Surrogate-model predictions

monoclinic HfO2, Si_Hf-Cr_i complex by surrogate HSE06 → complex binding energy for total charge +3 1.53 eV